Every entry in this file is a machine-learned estimate of what the listed functional would return, not a calculated or measured result. Some random noise has been added.

Note on a single Cu interstitial at the interface that SiGe(110) forms with scandium (remark: an idealized interface): segregation energy with surrogate r2SCAN is about -2.1 eV.
We consider substitutional As at the boundary between germanium(110) and a film of Er₃Si₅ (AlB2 type with ordered vacancies) (remark: an idealized interface), for which the surrogate r2SCAN best-site segregation energy (interface minus semiconductor interior) is -1.37 eV.
The entry for an extra Zr atom between lattice sites located at the silicon(110)/erbium monosilicide (CrB type) boundary (remark: an idealized interface) records the surrogate r2SCAN segregation energy (energy change on moving the dopant from inside the semiconductor to its most stable interface site) as -1.1 eV.
In this work, the interfacial segregation energy for C on a host lattice site in the interfacial region of thallium/silicon(001) (remark: an idealized interface) at the surrogate r2SCAN level is -0.3 eV.
Here the segregation energy (energy change on moving the dopant from inside the semiconductor to its most stable interface site) for an interface between gallium and silicon(001) containing one Zr atom in an interstitial position (remark: an idealized interface) is given by surrogate r2SCAN as -2.4 eV.
Estimated segregation energy (energy change on moving the dopant from inside the semiconductor to its most stable interface site) for a single Al interstitial at the interface between Ir₂Si and SiGe(110) (remark: an idealized interface) (surrogate r2SCAN): -2.99 eV.
With exchange and correlation described by surrogate r2SCAN, the bulk-to-interface transfer energy (dopant energy at the best interface site minus that in the semiconductor) for a single Cl interstitial sitting between the nickel monosilicide (MnP type) film and the germanium(110) surface (remark: an idealized interface) is -2.5 eV.
The solute segregation energy (energy with the dopant at its preferred interface site less that with it in the semiconductor) obtained with surrogate r2SCAN for an extra Mn atom between lattice sites located at the germanium(111)/Zr₅Ge₃ boundary (remark: an idealized interface) is -3.2 eV.
Based on surrogate r2SCAN, the dopant segregation energy for Mg occupying one Si site in the interfacial region of amorphous Y₀.₆B₀.₄O₁.₅/silicon(001) (remark: an idealized interface; a learned potential made the glass) is estimated at -1.3 eV.
With surrogate r2SCAN, the segregation energy (negative when the best interface site is more stable than a site inside the semiconductor) for substitutional B on the Ge site at the buried interface of Lu₅Si₃ (relaxed from COD 7222809)-covered germanium(001) (remark: an idealized interface) is -0.6 eV.
The entry for the Li interstitial at the interface that SiGe(001) forms with palladium monotelluride (remark: an idealized interface) records the surrogate r2SCAN segregation energy (best interface site versus semiconductor bulk, negative values favour pile-up) as -1.4 eV.
For a substitutional As atom at the interface of lanthanum monogermanide (relaxed from COD 7222537) on germanium(001) (remark: an idealized interface), the segregation energy (final minus initial energy as the dopant leaves the semiconductor interior for the best interface site) expected from surrogate r2SCAN is -1.5 eV.
As for substitutional Al sitting between the platinum film and the SiGe(110) surface (remark: an idealized interface), the segregation energy (dopant energy at the best interface site minus that inside the semiconductor) with surrogate r2SCAN comes out at -1.43 eV.
Result for the Cr_i defect at the interface between amorphous TaYO₄ and silicon(001) (remark: an idealized interface; a learned potential made the glass), surrogate r2SCAN level, solute segregation energy (energy with the dopant at its preferred interface site less that with it in the semiconductor): 0.6 eV.
The surrogate r2SCAN functional places the bulk-to-interface segregation energy for substitutional Sn at an interface site in the Cr₃Ga/silicon(111) stack (remark: an idealized interface) at about -0.8 eV.
The surrogate r2SCAN prediction for the segregation energy of Au at an interstitial site at the plane of contact between NbIr (relaxed from COD 2310164) and silicon(001) (remark: an idealized interface) is about -1.44 eV.
